Machine-learning estimates, not calculations

With ML-estimated r²SCAN+rVV10, we obtain for a Fe(110)/AlPO4(10−12) stack (remark: this method failed a lab check: a work of adhesion's change between two substrates) a work of interfacial separation per unit area of 1.4 J m-2.

With ML-estimated r²SCAN+rVV10, we obtain for a Cd(0001)/Nb2C(01−11) stack (remark: this method has passed no lab check, and failed one on pairs that react) a work of interfacial separation per unit area of 2.1 J m-2.